In0.1875Al0.8125N/Al0.875Ga0.125N on Al0.1875Ga0.8125N(0001) / ML-HSE06 with spin–orbit coupling (remark: this method failed a lab check) / electron barrier from the first layer into the second 0.86 eV
In₀.₁₂₅Al₀.₀₆₂₅Ga₀.₈₁₂₅As/In₀.₄₃₇₅Ga₀.₅₆₂₅P heterojunction, strained to GaP₀.₅₆₂₅Sb₀.₄₃₇₅ (110) / ML-HSE06 with spin–orbit coupling (remark: this method failed a lab check) / electron barrier from the first layer into the second 0.21 eV
Si0.65625Ge0.34375/Ge on Ge(110) / ML-HSE06 with spin–orbit coupling (remark: this method failed a lab check) / electron barrier from the first layer into the second 0.24 eV
Si₀.₃₇₅Ge₀.₆₂₅/Ge heterojunction, strained to ZnSe (001) / ML-HSE06 with spin–orbit coupling (remark: this method failed a lab check) / electron barrier from the first layer into the second 0.14 eV
Al0.3125Ga0.6875Sb/ZnS0.25Te0.75 on InAs(001) / ML-HSE06 with spin–orbit coupling (remark: this method failed a lab check) / electron barrier from the first layer into the second -0.10 eV
Hg₀.₆₂₅Zn₀.₃₇₅Te/MgSe₀.₂₅Te₀.₇₅ heterojunction, strained to CdTe (001) / ML-HSE06 with spin–orbit coupling (remark: this method failed a lab check) / electron barrier from the first layer into the second 1.40 eV
In₀.₉₃₇₅Ga₀.₀₆₂₅As/AlSb heterojunction, strained to Al₀.₈₁₂₅Ga₀.₁₈₇₅Sb (001) / ML-HSE06 with spin–orbit coupling (remark: this method failed a lab check) / electron barrier from the first layer into the second 1.47 eV
Si0.125Ge0.84375Sn0.03125/Al0.5Ga0.5As on AlP0.625Sb0.375(001) / ML-HSE06 with spin–orbit coupling (remark: this method failed a lab check) / electron barrier from the first layer into the second 0.34 eV
In0.125Ga0.875As/In0.125Al0.875P on ZnSe(001) / ML-HSE06 with spin–orbit coupling (remark: this method failed a lab check) / electron barrier from the first layer into the second -0.03 eV
In₀.₄₃₇₅Ga₀.₅₆₂₅As₀.₉₃₇₅P₀.₀₆₂₅/In₀.₃₁₂₅Al₀.₆₈₇₅As₀.₇₅Sb₀.₂₅ heterojunction, strained to Ge (110) / ML-HSE06 with spin–orbit coupling (remark: this method failed a lab check) / electron barrier from the first layer into the second 0.27 eV
InAs/MgS₀.₆₂₅Te₀.₃₇₅ heterojunction, strained to In₀.₇₅Al₀.₂₅As (001) / ML-HSE06 with spin–orbit coupling (remark: this method failed a lab check) / electron barrier from the first layer into the second 1.48 eV
In₀.₅Al₀.₅As₀.₇₅Sb₀.₂₅/In₀.₅₆₂₅Al₀.₄₃₇₅As₀.₆₈₇₅P₀.₃₁₂₅ heterojunction, strained to InAs (001) / ML-HSE06 with spin–orbit coupling (remark: this method failed a lab check) / electron barrier from the first layer into the second -0.01 eV
ZnO/Mg₀.₀₆₂₅Zn₀.₉₃₇₅O heterojunction, strained to Cd₀.₂₅Zn₀.₇₅O (0001) / ML-HSE06 with spin–orbit coupling (remark: this method failed a lab check) / electron barrier from the first layer into the second 0.09 eV
InAs/Zn₀.₅Mg₀.₅S₀.₂₅Te₀.₇₅ heterojunction, strained to GaSb (110) / ML-HSE06 with spin–orbit coupling (remark: this method failed a lab check) / electron barrier from the first layer into the second 1.33 eV
In₀.₅₆₂₅Al₀.₄₃₇₅As/Hg₀.₅₆₂₅Zn₀.₄₃₇₅Se heterojunction, strained to GaAs (001) / ML-HSE06 with spin–orbit coupling (remark: this method failed a lab check) / electron barrier from the first layer into the second -0.99 eV
Al₀.₁₂₅Ga₀.₈₇₅As/Al₀.₆₂₅Ga₀.₃₇₅As₀.₃₁₂₅Sb₀.₆₈₇₅ heterojunction, strained to Si₀.₃₁₂₅Ge₀.₆₈₇₅ (001) / ML-HSE06 with spin–orbit coupling (remark: this method failed a lab check) / electron barrier from the first layer into the second 0.02 eV
Al₀.₉₃₇₅Ga₀.₀₆₂₅As₀.₈₁₂₅P₀.₁₈₇₅/Al₀.₅Ga₀.₅As heterojunction, strained to InP (001) / ML-HSE06 with spin–orbit coupling (remark: this method failed a lab check) / electron barrier from the first layer into the second 0.20 eV
In₀.₇₅Al₀.₂₅As₀.₆₂₅P₀.₃₇₅/AlAs₀.₁₈₇₅P₀.₂₅Sb₀.₅₆₂₅ heterojunction, strained to InP (110) / ML-HSE06 with spin–orbit coupling (remark: this method failed a lab check) / electron barrier from the first layer into the second 0.43 eV
In₀.₁₂₅Ga₀.₈₇₅As₀.₈₁₂₅P₀.₁₈₇₅/Zn₀.₅Cd₀.₅S heterojunction, strained to In₀.₀₆₂₅Al₀.₉₃₇₅As₀.₅P₀.₅ (001) / ML-HSE06 with spin–orbit coupling (remark: this method failed a lab check) / electron barrier from the first layer into the second -0.24 eV
AlAs₀.₅₆₂₅P₀.₄₃₇₅/In₀.₅Al₀.₅As₀.₀₆₂₅P₀.₉₃₇₅ heterojunction, strained to GaAs (001) / ML-HSE06 with spin–orbit coupling (remark: this method failed a lab check) / electron barrier from the first layer into the second 0.23 eV
InAs0.9375P0.0625/GaP0.1875Sb0.8125 on GaP0.3125Sb0.6875(001) / ML-HSE06 with spin–orbit coupling (remark: this method failed a lab check) / electron barrier from the first layer into the second 0.88 eV
Si₀.₅₉₃₇₅Ge₀.₄₀₆₂₅/Si₀.₃₁₂₅Ge₀.₆₈₇₅ heterojunction, strained to Si₀.₂₈₁₂₅Ge₀.₇₁₈₇₅ (001) / ML-HSE06 with spin–orbit coupling (remark: this method failed a lab check) / electron barrier from the first layer into the second 0.29 eV
AlAs₀.₅₆₂₅Sb₀.₄₃₇₅/In₀.₂₅Al₀.₇₅As₀.₈₁₂₅Sb₀.₁₈₇₅ heterojunction, strained to InP (001) / ML-HSE06 with spin–orbit coupling (remark: this method failed a lab check) / electron barrier from the first layer into the second 0.00 eV
Al₀.₈₇₅Ga₀.₁₂₅As₀.₇₅P₀.₂₅/GaAs₀.₉₃₇₅P₀.₀₆₂₅ heterojunction, strained to In₀.₈₇₅Al₀.₁₂₅P (001) / ML-HSE06 with spin–orbit coupling (remark: this method failed a lab check) / electron barrier from the first layer into the second -0.20 eV